Estimates, from a fitted model

For each compound: ML-estimated elastic constant c12 [GPa]; ML-estimated highest zone-centre phonon frequency [cm⁻¹]; ML-estimated melting point [K]; ML-estimated coefficient of thermal conductivity [W/(m K)]; ML-estimated CTE [×10⁻⁶ K⁻¹]
Cr₀.₇₅Nd₀.₂₅Cu, 72 262 1240 15 13.7
TiB₁₂, 126 1068 2200 48 6.5
Fe₀.₃₆Zr₀.₆₄, 87 229 1476 11 9.7
Ag₀.₃₆Cu₁.₄₄Se, 56 223 1130 0.52 17.3
Er₀.₀₃Dy₀.₉₇, 26.4 133 1621 9 10.0
Na₂AgBiI₆ (Fm3̄m), 15.6 164 697 0.26 28.0
Pt(WO₄)₂, 66 974 1327 5.7 7.2
Nd₂(CO₃)₃, 60 1599 1261 1.9 15.8
Mo0.02Rh0.98 (Fm-3m), 189 240 2125 120 8.6
F2, 3.57 1108 78.0 2.3 44.1
KNaPO₄, 28.9 1133 1137 1.5 25.1
Ti₀.₇Nb₀.₃C₀.₉₁, 130 678 3228 35 7.9
La₂₀.₉₉Ce₀.₀₁Fe₈Bi₇C₁₂, 39.8 568 1487 1.3 10.2
Cr₀.₇Mo₀.₃C, 168 745 2358 26 7.1
Rb2PtBr6, 10.4 238 797 0.65 42.4
AgYO2, 63 599 2044 6.7 4.8
Fe0.7Al1.3, 51 422 1468 6.9 14.0
AgCrO₃, 49.7 862 873 1.5 17.0
VGaS₄, 9.2 484 1096 2.9 11.8
Y0.08Zr0.92, 62 187 1745 13 7.2
La3FeN4, 94 636 1795 3.7 10.6
LaCu, 39.4 126 972 20 14.6
HfSe₀.₂S₁.₇₅, 31.1 333 1698 4.3 11.2
Sr₃In₄O₉, 93 649 1959 3.4 10.3
Ca₂Cu₃N₅, 72 947 1169 11 14.4
Cd₂Ge, 38.1 144 711 12 18.5
VFeSe4, 25.7 328 1122 3.0 15.1
Al2Cu3Si3O12, 108 1025 1720 5.3 5.7
HoAsS₄, 14.6 438 1191 2.2 11.3
Rh₃Ge, 184 246 1650 12 10.7
CsRbCl₂, 7.9 125 895 0.9 42.3
La₄C₃, 42.2 509 1563 2.1 8.4